Surrogate-model predictions

Ca(001)–LiGaO2(100) interface by ML-estimated r2SCAN+rVV10 (remark: this method failed a lab check: a work of adhesion's change between two substrates) → work of separation 2.37 J/m²
NaCl-type HgPo(100)/tetragonal CaHCl(001) by ML-estimated r2SCAN+rVV10 (remark: this method failed a lab check: work of separation) → work of separation 0.3 J/m²
Cu3Au(111) on Ti-ended TiB2(0001) (aluminium diboride structure) by ML-estimated r2SCAN+rVV10 (remark: this method has passed no lab check, and failed one on pairs that react) → work of separation 4.24 J/m²
Cmcm BaPd(111) on P-6m2 WC(11-20) by ML-estimated r2SCAN+rVV10 → work of separation 2.56 J/m²
B2 TbZn(110)/monoclinic TaSe3(001) by ML-estimated r2SCAN+rVV10 → work of separation 2.07 J/m²
P6/mmm HfB2(11-20) on P4/nmm SrTiN2(001) by ML-estimated r2SCAN+rVV10 (remark: this method failed a lab check: work of separation) → work of separation 1.35 J/m²
Sb(0001)–Pt-terminated PtCoO2(0001) interface by ML-estimated r2SCAN+rVV10 (remark: this method has passed no lab check, and failed one on pairs that react) → work of separation 2.87 J/m²
3C-Ag(111)/orthorhombic Ta5B6(010) by ML-estimated r2SCAN+rVV10 → work of separation 2.86 J/m²
P63/mmc Ti(0001) on Pm-3m HoHg(110) by ML-estimated r2SCAN+rVV10 → work of separation 2.98 J/m²
Pnma Ni3B(010) on P63/m Nb3S4(11-20) by ML-estimated r2SCAN+rVV10 → work of separation 2.54 J/m²
cubic NbO(100)/tetragonal Na2HgO2(001) by ML-estimated r2SCAN+rVV10 (remark: this method failed a lab check: work of separation) → work of separation 3.63 J/m²
F-43m GaAs(110) on I-42d CuAlS2(101) by ML-estimated r2SCAN+rVV10 → work of separation 0.77 J/m²
P21/c Pd7Se2(10-1) on I-42m NiSi3P4(100) by ML-estimated r2SCAN+rVV10 (remark: this method failed a lab check: work of separation) → work of separation 2.71 J/m²
Fm-3m Ca(100) on P21/c Ca3WO6(001) by ML-estimated r2SCAN+rVV10 (remark: this method failed a lab check: work of separation) → work of separation 1.71 J/m²
tetragonal YSi2(001)/orthorhombic Ca2Si(001) by ML-estimated r2SCAN+rVV10 (remark: this method failed a lab check: work of separation) → work of separation 1.47 J/m²
TaN(10-10) [P-6m2]/tetragonal PbTiO3(100) by ML-estimated r2SCAN+rVV10 (remark: this method failed a lab check: work of separation) → work of separation 0.64 J/m²
hexagonal Tc(10-11)/hexagonal MoSe2(0001) by ML-estimated r2SCAN+rVV10 (remark: this method failed a lab check: work of separation) → work of separation 1.59 J/m²
Fm-3m Pd(100) on Cmcm HfGe2(021) by ML-estimated r2SCAN+rVV10 → work of separation 3.68 J/m²
cubic GaSb(110)/β-SiB3(010) by ML-estimated r2SCAN+rVV10 → work of separation 1.76 J/m²
Pm-3m FeRh(100) on P63/mmc Ti2GaN(0001) by ML-estimated r2SCAN+rVV10 → work of separation 4.34 J/m²
orthorhombic Pt2Ge3(100)/tetragonal Sr2ZnN2(110) by ML-estimated r2SCAN+rVV10 (remark: this method failed a lab check: work of separation) → work of separation 1.81 J/m²
hexagonal Re(0001)/L12 Ni3Si(100) by ML-estimated r2SCAN+rVV10 → work of separation 5.68 J/m²
Cmcm Zr3AlN(021) on Fm-3m Cu(111) by ML-estimated r2SCAN+rVV10 → work of separation 3.54 J/m²
tetragonal TiSb2(110)/cubic NaCl(100) by ML-estimated r2SCAN+rVV10 (remark: this method failed a lab check: work of separation) → work of separation 0.25 J/m²
Y(0001) on B-ended TaB2(0001) (aluminium diboride structure) by ML-estimated r2SCAN+rVV10 (remark: this method has passed no lab check, and failed one on pairs that react) → work of separation 4.33 J/m²
cubic LaMg2(100)/rhombohedral GeTe(11-20) by ML-estimated r2SCAN+rVV10 (remark: this method failed a lab check: work of separation) → work of separation 2.21 J/m²
orthorhombic YFeO3(110)/hexagonal MoTe2(0001) by ML-estimated r2SCAN+rVV10 → work of separation 0.41 J/m²
face-centered cubic Pt(100)/trigonal BaMg2As2(0001) by ML-estimated r2SCAN+rVV10 (remark: this method failed a lab check: work of separation) → work of separation 2.65 J/m²
orthorhombic ZrGe2(010)/anti-ThCr2Si2-type Gd2BiO2(101) by ML-estimated r2SCAN+rVV10 → work of separation 1.72 J/m²
face-centered cubic Au(110)/orthorhombic Pd3Te2(110) by ML-estimated r2SCAN+rVV10 → work of separation 1.9 J/m²
tetragonal FePd(001)/P-Ti3AlC(100) by ML-estimated r2SCAN+rVV10 → work of separation 4.98 J/m²
tetragonal MoSi2(101)/orthorhombic Zr3AlN(001) by ML-estimated r2SCAN+rVV10 → work of separation 3.33 J/m²